Estimated by a model fitted to DFT

compound	theory	remark	work of separation per unit area [J/m2]
LuRh2(100) (Fd-3m)/Si(100) (Fd-3m) junction	ML-predicted r2SCAN+rVV10	this method failed a lab check: work of separation	4.7
Ni3C(01-12) (R-3c)/Cu(100) (Fm-3m) junction	ML-predicted r2SCAN+rVV10	-	3.9
Fm-3m NiO(100) on Fm-3m LiF(100)	ML-predicted r2SCAN+rVV10	-	1.6
Cu15Si4(100) (I-43d)/MgSb2O6(100) (P42/mnm) junction	ML-predicted r2SCAN+rVV10	this method failed a lab check: work of separation	1.9